Machine-learning estimates for known or invented materials (not calculations).

With ML-r2SCAN+rVV10 shifted to the HSE06 gap, we obtain for KNaP2Sr2 (P-3m1, no. 164) an optical absorption edge at 1 μm⁻¹ (direct transitions only) of 2.1 eV.
With ML-r2SCAN shifted to the HSE06 gap, we obtain for CsSeF6 (R-3m) an optical absorption edge at 1 μm⁻¹ (direct transitions only) of 2.2 eV.
With ML-r2SCAN+rVV10 shifted to the HSE06 gap, we obtain for La6TcBr10 (P1) an optical absorption edge at 1 μm⁻¹ (direct transitions only) of 0.7 eV.
With ML-r2SCAN+U+rVV10 shifted to the HSE06 gap, we obtain for Br6MgSn2 (C2/m, no. 12) an optical absorption edge at 1 μm⁻¹ (direct transitions only) of 3.5 eV.
With ML-r2SCAN+rVV10 shifted to the HSE06 gap, we obtain for CaGa4MnS8 (Cm, no. 8) an optical absorption edge at 1 μm⁻¹ (direct transitions only) of 3.5 eV.
Calculations on Sr3LaH9 (P-3) with ML-r2SCAN shifted to the HSE06 gap yield an optical absorption edge at 1 μm⁻¹ (direct transitions only) of 3.7 eV.
Calculations on F22N12O4Pb (P-1, no. 2) with ML-r2SCAN shifted to the HSE06 gap with spin–orbit coupling yield an optical absorption edge at 1 μm⁻¹ (direct transitions only) of 3.9 eV.
With ML-r2SCAN+rVV10 shifted to the HSE06 gap, we obtain for Ba2Br2FH (P-4m2, no. 115) an optical absorption edge at 1 μm⁻¹ (direct transitions only) of 5.4 eV.